Estimated by a model fitted to DFT

ML-predicted r²SCAN+rVV10 run on NbN(10-10) [P-6m2] on top of Nb3Pt(110) [Pm-3n] finished: work of interfacial separation = 4.21 J/m^2
ML-predicted r²SCAN+rVV10 run on Pm-3m Sc3InN(100) on Pm-3m MgPd(110) finished: work of interfacial separation = 2.51 J/m^2
ML-predicted r²SCAN+rVV10 run on Ga2O3(010) (β-gallia type) covered by V(110) (remark: this method failed a lab check: a work of adhesion's change between two substrates) finished: work of separation (WoS) = 3.91 J/m^2
ML-predicted r²SCAN+rVV10 run on Pm-3m ZrRh3(100) on C2/m Hf2Te(001) finished: work of interfacial separation = 2.77 J/m^2
ML-predicted r²SCAN+rVV10 run on LuRh2(110) [Fd-3m] on top of RbAlF4(001) [P4/mbm] (remark: this method failed a lab check: work of separation) finished: work of interfacial separation = 0.28 J/m^2
ML-predicted r²SCAN+rVV10 run on HfO2(001) [P42/nmc] on top of Y2Ge2O7(001) [P43212] finished: work of interfacial separation = 1.85 J/m^2
ML-predicted r²SCAN+rVV10 run on ZnAl2S4(100) [Fd-3m] on top of NaI(100) [Fm-3m] finished: work of interfacial separation = 0.17 J/m^2
ML-predicted r²SCAN+rVV10 run on Rh(100) [Fm-3m] on top of TiRu(100) [Pm-3m] finished: work of interfacial separation = 6.04 J/m^2
ML-predicted r²SCAN+rVV10 run on Cu3Al(100) [Pmmn] on top of Ti(10-10) [P63/mmc] finished: work of interfacial separation = 3.72 J/m^2
ML-predicted r²SCAN+rVV10 run on Ca(111) [Fm-3m] on top of Be(0001) [P63/mmc] finished: work of interfacial separation = 2.12 J/m^2
ML-predicted r²SCAN+rVV10 run on Cu2ZnGeTe4(001) [I-4] on top of LaOCl(001) [P4/nmm] finished: work of interfacial separation = 0.38 J/m^2
ML-predicted r²SCAN+rVV10 run on Sb2Te(0001) [P-3m1] on top of ZnGeO3(0001) [R-3] (remark: this method failed a lab check: work of separation) finished: work of interfacial separation = 0.43 J/m^2